amorphous ZrO2 covered by Ta3Mg was studied in ML-r²SCAN (remark: a learned potential made the glass), where its ideal work of separation with unrelaxed surfaces equals 2.51 J m⁻². Within ML-r²SCAN+rVV10 with HSE06 band edges, Fm-3m CoSi2(110) on I23 Bi12SiO20(110) (remark: this method failed a lab check) is found to have an electron barrier height of 1.45 eV.